Machine-learning estimates for possibly hypothetical materials

[ML-r2SCAN] PtSi on GaP(001): specific interfacial energy = 0.82 J/m2
[ML-r2SCAN+rVV10 with HSE06 band edges] R-3m Ti8C5(01-12) on P3121 GaAsO4(01-12) (remark: this method failed a lab check): Schottky barrier to the conduction band = 0.68 eV
[ML-r2SCAN] Re3Cd on amorphous Al2O3 (remark: a learned potential made the glass; this method failed a lab check): effective metal work function = 4.01 eV
[ML-r2SCAN+U] hexagonal Fr3CoO3 [P63/m, hexagonal]: electron band mass = 3.5 mₑ
[ML-r2SCAN] tetragonal SnTiO4 [I41md, tetragonal]: hole effective mass = 1.76 mₑ
[ML-r2SCAN] monoclinic LaScGe2O7 [P21/c, monoclinic] (remark: without LO-TO splitting): ω_max(Γ) = 874 1/cm
[ML-HSE06] (0001)-oriented trigonal Sr2Y2O5 surface [P-3m1, trigonal], from the bulk band edges: IP = 6.66 eV
[ML-r2SCAN] monoclinic Ca6Co3Cu10Ge [Pm, monoclinic], Cu and Ge on each other's sites, charge: 0: site-exchange energy for two neighboring atoms = 0.14 eV
[ML-HSE06+D3] triclinic K18BaNi9Sb14P12 [P-1, triclinic]: formation energy = -0.53 eV/atom
[ML-r2SCAN with HSE06's shift] a-Te–Si–O (17.3 at.% Te, 16 at.% Si and 66.7 at.% O) (remark: a learned potential made the glass; this method failed a lab check): predicted Tauc band gap = 3.77 eV
[ML-HSE06] orthorhombic Nd3CoS6 [Cmc21, orthorhombic]: optical dielectric constant = 6.50
[ML-r2SCAN] Ag2Sb2S5 [P-1]: formation energy = -0.14 eV/atom
[ML-r2SCAN with HSE06 band edges] Be2CaTeO6 [Fm-3m], Te vacancy, in the growth that favours it most (remark: further charges may be stable): ΔH_f (E_F = E_VBM + E_g/2) = 8.37 eV
[ML-r2SCAN+rVV10] IOCl3 [P212121] (remark: without LO-TO splitting): ω_max(Γ) = 702 1/cm
[ML-r2SCAN+rVV10] a-SiC1.083 (ρ = 2.617 g/cm³) (remark: a learned potential made the glass): E_form = 0.26 eV/atom
[ML-r2SCAN+rVV10 with HSE06 band edges] film of cubic Ar(111) on wurtz-stannite AgCd2GaS4(100): valence band offset ΔE_v (positive if lower in AgCd2GaS4) = -4.49 eV